Estimates for ideal, clean interfaces

hexagonal NbSe2(0001)/cubic NaBr(110)
functional: ML-estimated r2SCAN+rVV10
remark: this method failed a lab check: work of separation
ideal work of separation (W_sep): 0.24 J/m²

I4/mcm Nb5Si3(110) on P-3m1 Ti2O(0001)
functional: ML-estimated r2SCAN+rVV10
ideal work of separation (W_sep): 4.85 J/m²

D03-ordered Fe3Al(100)/cubic VH2(110)
functional: ML-estimated r2SCAN+rVV10
ideal work of separation (W_sep): 4.21 J/m²

P4/mmm MnPt(101) on P63/mmc Cd(10-10)
functional: ML-estimated r2SCAN+rVV10
ideal work of separation (W_sep): 2.02 J/m²

hexagonal Zr5Al3C(10-10)/tetragonal Cu2ZnGeSe4(001)
functional: ML-estimated r2SCAN+rVV10
remark: this method failed a lab check: work of separation
ideal work of separation (W_sep): 2.1 J/m²

cubic LaZn(100)/cubic Ir(110)
functional: ML-estimated r2SCAN+rVV10
ideal work of separation (W_sep): 4.75 J/m²

LiTaO3(11−20) with a Ru(0001) overlayer
functional: ML-estimated r2SCAN+rVV10
remark: this method failed a lab check: a work of adhesion's change between two substrates
separation work: 1.6 J/m²

P63/mmc PtSb(10-11) on C2/m TiO(20-1)
functional: ML-estimated r2SCAN+rVV10
ideal work of separation (W_sep): 3.57 J/m²

Cu3Au-type NbIr3(111)/monoclinic Pt3Si(11-1)
functional: ML-estimated r2SCAN+rVV10
ideal work of separation (W_sep): 4.89 J/m²

TiN(110) with a Hf(0001) overlayer
functional: ML-estimated r2SCAN+rVV10
remark: this method has passed no lab check, and failed one on pairs that react
separation work: 4.07 J/m²

hexagonal TaB2(10-11)/tetragonal PbTiO3(100)
functional: ML-estimated r2SCAN+rVV10
remark: this method failed a lab check: work of separation
ideal work of separation (W_sep): 1.51 J/m²

cubic YMg(111)/cubic LiBr(100)
functional: ML-estimated r2SCAN+rVV10
remark: this method failed a lab check: work of separation
ideal work of separation (W_sep): 0.47 J/m²

cubic LuMg(100)/t-ZrO2(001)
functional: ML-estimated r2SCAN+rVV10
remark: this method failed a lab check: work of separation
ideal work of separation (W_sep): 3.07 J/m²

tetragonal TaAs(001)/cubic OsSi(100)
functional: ML-estimated r2SCAN+rVV10
remark: this method failed a lab check: work of separation
ideal work of separation (W_sep): 5.64 J/m²

SiO2(101) (I-42d)/orthorhombic AlTaO4(010)
functional: ML-estimated r2SCAN+rVV10
ideal work of separation (W_sep): 2.56 J/m²

D019 Ti3Al(20-21)/orthorhombic PtSi(100)
functional: ML-estimated r2SCAN+rVV10
ideal work of separation (W_sep): 3.93 J/m²

cubic ZrMo2(100)/tetragonal Zr5Te4(110)
functional: ML-estimated r2SCAN+rVV10
ideal work of separation (W_sep): 2.15 J/m²

hexagonal YCu5(11-21)/tetragonal WSi2(101)
functional: ML-estimated r2SCAN+rVV10
ideal work of separation (W_sep): 3.25 J/m²

hexagonal Ti(10-11)/cubic ScAl3(110)
functional: ML-estimated r2SCAN+rVV10
ideal work of separation (W_sep): 3.65 J/m²

cubic PbTe(100)/cubic KZnF3(100)
functional: ML-estimated r2SCAN+rVV10
ideal work of separation (W_sep): 0.47 J/m²

cubic Laves phase YNi2(110)/trigonal La2O2Se(0001)
functional: ML-estimated r2SCAN+rVV10
remark: this method failed a lab check: work of separation
ideal work of separation (W_sep): 1.78 J/m²

P63/mmc Mg(0001) on Pm-3n V3Ge(111)
functional: ML-estimated r2SCAN+rVV10
ideal work of separation (W_sep): 2.34 J/m²

tetragonal zirconia-type ZrO2(001) with a Tl(0001) overlayer
functional: ML-estimated r2SCAN+rVV10
remark: this method failed a lab check: a work of adhesion's change between two substrates
separation work: 0.47 J/m²

Fm-3m TiC(100) on Fm-3m Co(100)
functional: ML-estimated r2SCAN+rVV10
ideal work of separation (W_sep): 3.52 J/m²

hexagonal YSi2(10-10)/cubic ZrRu(111)
functional: ML-estimated r2SCAN+rVV10
ideal work of separation (W_sep): 4.62 J/m²

CdF2(110) with an Al(111) overlayer
functional: ML-estimated r2SCAN+rVV10
remark: this method failed a lab check: a work of adhesion's change between two substrates
separation work: 1.43 J/m²

NaCl-type TbAs(100)/cubic MgAu(111)
functional: ML-estimated r2SCAN+rVV10
ideal work of separation (W_sep): 1.3 J/m²

CsCl-type VTc(110)/tetragonal InGaAs2(100) [zincblende (110)]
functional: ML-estimated r2SCAN+rVV10
remark: this method failed a lab check: work of separation
ideal work of separation (W_sep): 2.86 J/m²

tetragonal NbPd3(101)/hexagonal Ru(10-10)
functional: ML-estimated r2SCAN+rVV10
ideal work of separation (W_sep): 5.86 J/m²

Im-3m Cs(110) on I4/mmm In(001)
functional: ML-estimated r2SCAN+rVV10
ideal work of separation (W_sep): 0.68 J/m²

B2 TmTl(100)/cubic ScSb(100)
functional: ML-estimated r2SCAN+rVV10
ideal work of separation (W_sep): 1.74 J/m²

orthorhombic Ag3Sn(001)/orthorhombic BaAg2(011)
functional: ML-estimated r2SCAN+rVV10
ideal work of separation (W_sep): 1.29 J/m²